Estimates, from a fitted model

Columns: ML-estimated optical dielectric constant; ML-estimated atomic volume [Å^3]; ML-estimated Debye temperature θ_D [K]; ML-estimated bulk modulus [GPa]; ML-estimated formation enthalpy [eV/atom]
HSr2O5 2.88 13.07 332 59 -1.94
CoZn2TeO6 3.84 11.09 447 160 -1.53
ZnF 3.52 13.76 287 60 -1.87
Zn6Mg2EuSb2As4 13.0 22.3 251 54 -0.53
RbTl3I4 5.1 41.3 97.6 13.9 -0.87
HfO4Sr2 3.79 14.94 439 129 -3.54
Ge0.9Zr0.1O2 3.46 11.80 515 124 -2.12
Pb2La2Se7 12.8 27.4 194 51 -1.25
Zn2Ge 17.8 17.98 321 71 -0.04
Yb2Te3 11.0 31.7 167 48.1 -1.46
ScLuO3 4.16 12.04 492 178 -3.91
NbNa3Se4 5.01 26.0 174 22.0 -1.10
Y0.92PN0.08F8 1.78 14.28 276 24.5 -3.30
HgBr0.9I0.1 5.2 30.9 105 16.9 -0.50
Pb0.78Ge0.22Se (Fm-3m) 22.6 27.8 172 50 -0.44
EuAsS4 6.1 24.2 220 30.8 -0.93